According to ML-HSE06 with spin-orbit coupling, Cu₆Np₃Ra₆Se₁₀S₅ [P1̄, no. 2] has an estimated band gap of 1.38 eV. According to ML-r2SCAN, the CeS₂C₂(001) surface [P4/mbm, no. 127] has a surface formation energy of 0.40 J m-2. At the ML-r2SCAN level, La6Si13Al4 [Im-3m] shows a plasma frequency ω_p of 2.72 eV. At the ML-r2SCAN+rVV10 level, SrNaRbCl₄ [P2₁/m, no. 11] shows an effective mass of a hole (m*_h) of 2.31 mₑ. According to ML-HSE06 with spin–orbit coupling, the Ge₀.₁₈₇₅Si₀.₈₁₂₅/Sn₀.₁₂₅Si₀.₈₇₅ heterojunction, coherently strained to (001)-oriented Ge (remark: this method failed a lab check) has a conduction band offset ΔE_c (positive if lower in Si₀.₈₁₂₅Ge₀.₁₈₇₅) of 0.14 eV. According to ML-r2SCAN+rVV10, a-Nb₄₀Ta₂₃N₁₆H₂₁ (at.%, 2.603 g/cm3) (remark: a learned potential made the glass) has a Young's modulus of 223 GPa. According to ML-HSE06, MnMg₂O₄ [P4₃22, no. 95] has an estimated band gap of 4.12 eV. According to ML-r2SCAN, the AuIn₂/Ga₂AsP(001) contact has an interface energy of 0.83 J m-2.